Machine-learning estimates (not calculations):

We ran ML-r2SCAN+rVV10 on monoclinic GeTeS in C2/m, No. 12 (absolute temperature 300 K) and found that its median speed (heat carriers) is 1.9 km/s.